Machine-learning estimates for possibly hypothetical materials (not first-principles results).

Calculations on SrPbTi2S6 in P21/m with ML-r2SCANh yield a high-frequency dielectric constant of 10.4.
With ML-DFT-r2SCAN, we obtain for AsGaSe in R-3c a high-frequency dielectric constant of 7.84.
Calculations on CsC2AsH6S2 in C2/c with ML-DFT-HSE06 yield a high-frequency dielectric constant of 2.99.
Calculations on CaF6InNa in P-31c with ML-DFT-r2SCAN yield a high-frequency dielectric constant of 2.00.
With ML-DFT-r2SCAN, we obtain for Ba4Cd4HfO10 in P-6m2 a high-frequency dielectric constant ε_∞ (r2SCAN) of 4.32.
With ML-DFT-HSE06, we obtain for CrKO7V2 in P2/c a high-frequency dielectric constant of 4.20.
With ML-DFT-HSE06, we obtain for NpTi2HgBi2O11 in P321 a high-frequency dielectric constant of 5.56.
With ML-DFT-HSE06, we obtain for Cs2Ge10In9LuO40Tl8 in P-4 a high-frequency dielectric constant of 3.58.
Calculations on BeO in Pa-3 with ML-r2SCAN0 yield a high-frequency dielectric constant of 2.77.
With ML-DFT-r2SCAN, we obtain for IrI2F2 in P212121 a high-frequency dielectric constant ε_∞ (r2SCAN) of 6.74.
Calculations on Hf7IrO16 in P-1 with ML-DFT-r2SCAN yield a high-frequency dielectric constant of 5.24.
With ML-r2SCAN+U and PBEsol+U, we obtain for Ca3CoO6Zn in C2/c a high-frequency dielectric constant of 5.94.
Calculations on Ba3La2Sb4 in P4_1 with ML-DFT-r2SCAN yield a high-frequency dielectric constant ε_∞ (r2SCAN) of 12.1.
With ML-HSE06+D3, we obtain for NTeI in R3m a high-frequency dielectric constant of 9.5.
With ML-DFT-r2SCAN, we obtain for Cd3In2P4 in C2/c a high-frequency dielectric constant ε_∞ (r2SCAN) of 12.6.
Calculations on Cu2Gd2O5 in C2/c with ML-HSE06, on the structure from r2SCAN yield an electronic contribution to the relative permittivity at the HSE06 level of 4.89.
Calculations on Mg3O6W in R3 with ML-r2SCANh yield a high-frequency dielectric constant of 3.74.
Calculations on Cl4F8K4MnSn in I4/mmm with ML-DFT-HSE06 yield a high-frequency dielectric constant of 2.38.
Calculations on ordered Mg0.75Zn0.25S in I-42m with ML-DFT-HSE06 yield a high-frequency dielectric constant of 4.07.
Calculations on LiSi2N3 in Cmc21 with ML-r2SCANh yield a high-frequency dielectric constant of 3.94.
Calculations on La3In5O12 in I212121 with ML-DFT-HSE06 yield a high-frequency dielectric constant of 4.02.
Calculations on Al7BIn8O32Zn8 in Fmm2 with ML-DFT-r2SCAN yield a high-frequency dielectric constant of 3.75.
With ML-r2SCAN and r2SCAN+rVV10, we obtain for Ag2ZnGeTe4 in I-4 a high-frequency dielectric constant of 11.7.
With ML-PBEsol+U, we obtain for Ba3O9Pu2Yb in P4mm a high-frequency dielectric constant of 5.32.